Estimated by a model fitted to DFT

| Compound | Symmetry | Case | Theory | Remark | Result |
|---|---|---|---|---|---|
| hexagonal La2O3 | P-3m1 | N on the O sublattice and the Sb_La substitutional defect side by side | surrogate HSE06 | shallow levels aren't counted | ε(-1/-3) − E_V 4.42 eV |
| Hf0.5Zr0.5O2 in hafnia's polar orthorhombic form, with Hf and Zr in alternate (001) planes | - | Hf_O-In_Hf complex | surrogate HSE06 | - | binding energy (positive if they attract) (Hf_O(0) + In_Hf(-1) → Hf_O–In_Hf(-1)) 0.79 eV |
| cubic Y2O3 | Ia-3 | Mg_Y substitutional defect and H at an interstitial site side by side | ML-HSE06 | - | binding energy (positive if they attract) (Mg_Y(0) + H_i(+1) → Mg_Y–H_i(+1)) 0.39 eV |
| rock-salt MgO | - | one As atom in place of a host Mg atom paired with the V_O defect at nearest-neighbour distance | surrogate HSE06 | - | binding energy, neutral complex from neutral partners 1.58 eV |
| CdTe | - | Sn_int in the +4 charge state, zinc-blende | estimated r2SCAN | - | long-range migration barrier 1.24 eV |
| silicon | - | Se on Si's site next to interstitial Mn | ML-predicted HSE06 | - | binding energy for all-neutral constituents 1.05 eV |
| wurtzite GaN | P63mc | interstitial Co next to interstitial N | ML-predicted HSE06 | - | binding energy (positive if they attract) (Co_i(+1) + N_i(-1) → Co_i–N_i(0)) 1.57 eV |
| zinc-blende AlAs | - | Li_i interstitial beside a Te_As substitution | ML-estimated HSE06 | - | binding energy for all-neutral constituents -0.07 eV |